| Formula | Symmetry | Functional | Plasma energy [eV] |
|---|---|---|---|
| InSbIrO6 | P21/m | ML-DFT (r2SCAN) | 0.82 |
| Sc₄Ir₂Pd | R3̄m, #166 | ML-DFT (r2SCAN) | 3.97 |
| La₃CoSn | P1̄, #2 | ML-DFT (r2SCAN) | 1.84 |
| Cu₃Zn₂Ga₄ | C2/m, #12 | ML-DFT (r2SCAN) | 7.36 |
| CeCrZn2 | P1 | ML-DFT (r2SCAN) | 1.76 |
| GeGa2 | Cmmm | ML-DFT (r2SCAN) | 8.70 |
| La3Mg2Ge3 | Immm | ML-DFT (r2SCAN) | 2.09 |
| Ni₂RhZn | I4/mmm, #139 | ML-DFT (r2SCAN) | 5.17 |